These calculated values have been blurred a little, so none is exact.

Modelling an Au₂O₃(110)/tetragonal PbTiO₃(100) stack with approximate r2SCAN+rVV10 with HSE06 band edges, one finds that the valence band offset of Au₂O₃ with respect to PbTiO₃ is -1.16 eV.
The valence band offset of CuInSe₂ with respect to Ba₂ZrS₄ that approximate r2SCAN+rVV10 with HSE06 band edges assigns to I-42d CuInSe2(101) on I4/mmm Ba2ZrS4(110) is 0.99 eV.
This section concerns F-43m CdS(110) on Pnma SrGd2O4(001) (remark: 4f levels left out), whose valence band offset of CdS with respect to SrGd₂O₄ in approximate r2SCAN+rVV10 with HSE06 band edges is 0.6 eV.
Approximate r2SCAN+rVV10 with HSE06 band edges valence band offset of V₂Se₉ with respect to LaBr₃ for C2/c V2Se9(110) on P63/m LaBr3(10-11): about 1.99 eV.
In the approximate r2SCAN+rVV10 with HSE06 band edges description of a Bi₂Se₃(0001)/Ba₂HfS₄(001) stack, the valence band offset of Bi₂Se₃ with respect to Ba₂HfS₄ is about -0.61 eV.
The entry for a SnSe₂(0001)/MgSe(100) stack records the approximate r2SCAN+rVV10 with HSE06 band edges valence band offset of SnSe₂ with respect to MgSe as about -1.03 eV.
System: a SiC(110) [F-43m]/BaCu₂Se₂(001) stack; functional: approximate r2SCAN+rVV10 with HSE06 band edges; valence band offset of SiC with respect to BaCu₂Se₂: -1.06 eV.
Here the valence band offset of InP with respect to Si for an InP(100)/Si(100) stack is given by approximate r2SCAN+rVV10 with HSE06 band edges as -0.19 eV.
Checked the approximate r2SCAN+rVV10 with HSE06 band edges valence band offset of As₂Se₃ with respect to NdPdBi for an As₂Se₃(010)/NdPdBi(110) stack (remark: 4f levels left out) and got -1.16 eV.
For reference, the approximate r2SCAN+rVV10 with HSE06 band edges valence band offset of CaTe with respect to HgCdTe₂ for a CaTe(100)/HgCdTe₂(001) [zincblende (100)] stack is about -0.64 eV.
